Estimates, from a fitted model

# ML-estimated ΔH_f [eV/atom]; ML-estimated volume per atom [Å³ per atom]; ML-estimated Debye temperature [kelvin]; ML-estimated thermal conductivity [W/(cm K)]
Y₂Li₆Ge₇O₂₀ = -2.42, 12.06, 493, 0.0330
Cr₅Ge₃ = -0.12, 13.34, 444, 0.0267
Al₅CN₄ = -1.37, 10.70, 927, 0.54
Ir₂Se₃ = -0.37, 18.23, 281, 0.068
MoS₄ = -0.48, 22.7, 207, 0.052
LaN₀.₈₈₃₆Sb₀.₀₅₆₄ = -1.55, 19.59, 324, 0.0262
Cr8I41 = -0.31, 38.5, 112, 0.0078
HoSCl (P4/nmm, #129) = -2.47, 24.5, 237, 0.0194
AuB8Ho3O20Pb2 = -2.67, 11.71, 394, 0.0216
Lu₀.₈Dy₁.₂Mn₂O₇ = -2.87, 11.01, 501, 0.0270
AuLu₂ = -0.69, 24.0, 185, 0.146
GeC = 0.12, 11.92, 741, 5.4
Y₂Si = -0.72, 25.4, 340, 0.0455
Mn₇GeO₁₂ = -2.03, 10.29, 527, 0.0421
W₂ZnNa₂O₈ = -2.19, 13.74, 296, 0.0161
ScCu5 = -0.18, 13.52, 344, 0.68
CoV₂Gd₂Br₂O₈ = -2.63, 15.92, 307, 0.0202
Rb2As4Se7 = -0.48, 29.5, 155, 0.0089
ScBr₃ = -1.99, 30.5, 165, 0.0170
MgSrAsF = -2.24, 20.9, 354, 0.0316
Zn₁₇Eu₂ = -0.26, 16.74, 319, 0.214
NaPBr₆ = -0.72, 31.1, 132, 0.0075
Eu16.42Si2.8C1.2 (Cmcm) = -0.28, 36.4, 149, 0.0098
Ca₃Cl₂O₂ (Pnma, #62) = -3.15, 18.41, 403, 0.0376
ScLi = 0.02, 22.4, 350, 0.420
KZrNO = -2.16, 14.89, 486, 0.0492
Br₂O₅ (P2₁/c, #14) = 0.03, 16.04, 220, 0.0224
CoSm₂P₃N₈ = -1.04, 11.67, 520, 0.0428
Ca2Nd2Ti2V4O19 = -3.06, 13.51, 437, 0.0245
MgB2Ru3 = -0.29, 11.75, 457, 0.225
NdCo₀.₉₅Cd₀.₀₅O₂.₉₈₅ = -2.57, 10.85, 448, 0.0377
Cr₀.₂₄₂V₀.₉₆₈Te₂ = -0.47, 23.7, 198, 0.0137